A fitted model's guesses:

Compound, Symmetry, Case, Method, Remark, Result
amorphous Se0.33Ge0.3Te0.26Sb0.11, -, -, ML-r2SCAN+D3, a learned potential made the glass, formation energy -0.07 eV/atom
W2B on BeTe(001), -, -, ML-r²SCAN, -, interface energy 2.31 J/m²
trigonal W2Al, P-3m1, -, ML-r²SCAN, -, formation energy -0.01 eV/atom
Y2Sc4Pt2CS3, C2/m, -, ML-r²SCAN, -, bulk modulus 102 GPa
(0001) rhombohedral Sr3CdPtO6 surface, R-3c, from the bulk band edges, ML-HSE, -, ionization energy 4.89 eV
"film of crystalline Co3Ir on a-HfO2, interfacial oxygen 2 nm⁻²", -, -, ML-r²SCAN, a learned potential made the glass, unrelaxed work of separation 2.00 J/m²
NiRu3Pt3Cl20, P21, -, ML-HSE, -, estimated band gap 1.55 eV
trigonal GeO2(10-10)/CuGaSe2(110) junction, -, -, ML-r2SCAN+rVV10 with HSE06 band edges, -, valence offset (film less substrate) -3.08 eV
orthorhombic FeZrTiPd4As4, Fmm2, -, ML-r²SCAN, -, plasma frequency 1.47 eV
orthorhombic MoB, Cmcm, -, "ML-r2SCAN, from the Fermi surface", -, mean plasma frequency 6.98 eV
"β-Al0.5In0.5GaO3/β-Al0.5In0.25Ga1.25O3 interface, pseudomorphic on β-Al0.25Ga1.75O3(010)", -, -, an ML model of a dielectric-dependent hybrid+SOC, this method failed a lab check, hole barrier from the first layer into the second 0.13 eV
monoclinic C8H14O5, P21, -, ML-r2SCAN+rVV10, -, mean electron effective mass 5.7 m_e
TaClOF2, I4mm, -, ML-r2SCAN+rVV10, -, hole mass 1.99 m_e
CoIr3Ga4, Im-3m, (112) surface, ML-r²SCAN, -, work function 4.89 eV
Pt(111)/LiTaO3(11−20), -, -, ML-r2SCAN+rVV10 with HSE06 band edges, -, electron barrier 2.08 eV
Lu5Si3 contact on O-terminated diamond(001), -, -, ML-r²SCAN, -, interface energy -5.34 J/m²